Approximate values from a learned model for materials that may not exist (not first-principles results):

Within ML-r2SCAN+rVV10, HfGeS6 (space group Pm, No. 6) is found to have an elastic stiffness C44 of 13.7 GPa.
LaZr3As4 (space group P63/mmc, No. 194) was studied in ML-r²SCAN, where its lowest plasmon energy equals 16.9 eV.
Within ML-r2SCAN+U, V2As3O10 (space group P21/m, No. 11) is found to have an energy distance to the next-lowest conduction band with the same spin orientation of 0.01 eV.
YGaF2Br4 (space group P-1) was studied in ML-r2SCAN+D4, where its bandgap calculated with spin–orbit coupling (SOC) equals 3.75 eV.